Approximate values from a learned model:

formula  space group  system  method  remark  E_form (E_F at midgap) [eV]
Sr2TiO3F2  P4/nmm  Sc on Ti's site, in the growth that favours it most  ML-r2SCAN with HSE06 band edges  further charges may be stable  0.08
MgCdTe2  I-42d  lithium replacing cadmium (Li_Cd), growth conditions giving the lowest defect formation energy  ML-r2SCAN+rVV10 with HSE06 band edges  further charges may be stable  0.18